Estimated by a model fitted to DFT

[surrogate r²SCAN+rVV10] ZrSi2-type HfGe₂(010)/orthorhombic AlGaN₂(100) [wurtzite (11-20)] (remark: this method failed a lab check: work of separation): W_sep = 2.86 J m⁻²